Within ML-r²SCAN+rVV10, amorphous Si74Y20B6 oxide (remark: a learned potential made the glass) is found to have a dens. of 2.85 g/cc.

Within ML-r²SCAN+rVV10, amorphous In34Zn26Sn26Ge14 oxide (remark: a learned potential made the glass) is found to have a dens. of 6.22 g/cc.